Surrogate-model predictions

zinc-blende boron monoarsenide, interstitial H (H$_{i}$) diffusion, singly negative | surrogate HSE06 | migration barrier: 1.28 eV